ML-r2SCAN + SOC predicts that RaTa2O6 (Fm-3m, cubic) has a SOC-corrected r2SCAN band gap of 2.5 eV.
ML-r2SCAN + SOC predicts that C8H14O10S2 (P21) has a SOC-corrected r2SCAN band gap of 5.2 eV.
ML-r2SCAN + SOC predicts that Sr3Si2 (P4_32_12, tetragonal) has a SOC-corrected r2SCAN band gap of 0.6 eV.
ML-r2SCAN + SOC predicts that Na2CdI2Br2 (C2/m, monoclinic) has a SOC-corrected r2SCAN band gap of 3.0 eV.
ML-r2SCAN + SOC predicts that LiScSe2 (Cm, monoclinic) has a SOC-corrected r2SCAN band gap of 1.3 eV.
ML-r2SCAN + SOC gives BaAg2SnS4 (Ama2, orthorhombic) a SOC-corrected r2SCAN band gap of 1.4 eV.
ML-r2SCAN + SOC gives Sc2GeO4(CO3) (P-1, triclinic) a SOC-corrected r2SCAN band gap of 4.6 eV.
ML-r2SCAN + SOC gives ZnAlBTe4 (I-4, tetragonal) a SOC-corrected r2SCAN band gap of 1.4 eV.